Surrogate-model predictions

| formula | space group | case | method | result |
|---|---|---|---|---|
| aluminium nitride (AlN) | - | Cd_Al–Br_N pair | ML-predicted hybrid DFT (HSE06) | binding energy (positive if they attract) (Br_N(+2) + Cd_Al(-1) → Br_N–Cd_Al(+1)) 1.48 eV |
| tetragonal SrTiO3 | I4/mcm | Re on Ti's site next to Y on Ti's site | surrogate hybrid DFT (HSE06) | binding energy (positive if they attract) (between neutral defects) 2.57 eV |